Task: estimate the ML-r2SCAN meta-GGA result for a neutral vacancy on the platinum sublattice (V_Pt) in Zn-Pt-Ga compound Zn2Pt3Ga in No. 166 (Pt-rich growth conditions).
Answer: ΔE_f 1.57 eV

Q: What does ML-r²SCAN+rVV10 give for C14H16N14Mg in No. 36 (remark: without LO-TO splitting)?
A: The ω_max(Γ) is 3416 cm-1.